# A fitted model's guesses for materials that may not exist

Compound	Space group	System	Functional	Result
triclinic H13NO6Se12	#2	-	ML-r²SCAN+rVV10 shifted to the HSE06 gap	maximum theoretical PV efficiency for a 0.5-micrometer-thick absorber (direct absorption only) 10.4 %
In2VF6	P21/c	-	ML-r²SCAN	elastic constant C11 30 GPa
tetragonal Cu4La22Ni51Y3	#115	-	ML-r²SCAN	Im ε_inter at ħω = 2 eV 23.1
monoclinic Ag2Ni2W	#12	-	ML-r²SCAN	reflectance at the dip 54.9 %
monoclinic Co2O7Pd2	#4	-	ML-r²SCAN	heat capacity per unit mass at constant volume and 298 K 0.437 J g⁻¹ K⁻¹
monoclinic AcGaO5Ti(010) surface	#15	from the bulk band edges	ML-HSE	E_vac − E_CBM 2.60 eV
orthorhombic FeMo2W	#65	-	ML-r²SCAN	bare intraband plasma frequency ħω_p 5.70 eV
rhombohedral Bi6NaZn	#148	-	ML-r²SCAN	Im ε_inter at ħω = 1.5 eV 34.9
W2Fe3Pt3	Pmmm	-	ML-r²SCAN	elastic constant C44 145.0 GPa
H2HgBr4	I-42m	-	ML-r²SCAN+rVV10	vib. free energy (100 K) 57.7 meV/atom
monoclinic Co2PtSi3V5W11	#6	-	ML-r²SCAN	elastic modulus 354 GPa
Ho4Mn7Si6	Im-3m	-	ML-r²SCAN	elastic constant C12 42 GPa
cubic Cr4InMnO8	#216	at a temperature of 300 K	ML-r²SCAN	median lifetime of heat-carrying phonons 30.2 ps
monoclinic GaPd8V2	#12	-	ML-r²SCAN	elastic constant C33 252 GPa
tetragonal Ba4CaO5	#87	-	ML-r²SCAN shifted to the HSE06 gap	ordinary refractive index at 589 nm 1.97
monoclinic Cd4F32LuY7	#8	-	ML-r²SCAN+U	magnetic moment 0.000 μ_B/atom